Estimates, from a fitted model

For each compound: ML-estimated static relative permittivity; ML-estimated thermal conductivity k [W/(cm K)]; ML-estimated melting point [K]; ML-estimated incompressibility [GPa]; ML-estimated linear thermal expansion coefficient [ppm/K]
Er0.4Sm0.6VO4 = 11.6 0.060 1971 127 4.7
ZnLuFeNi3O7 = 13.3 0.043 1766 171 9.6
PbBiO2F = 36.3 0.010 1071 53 15.3
La0.13Y0.87VS4 = 12.5 0.019 1378 55 10.2
ZrBr4 = 6.0 0.009 593 10.6 29.2
Sr4ErBi3O10 = 21.0 0.011 1504 61 11.9
Sr2ZnSeO6 = 15.0 0.024 1557 139 12.9
Y2NiS4 = 16.1 0.019 1683 73 12.8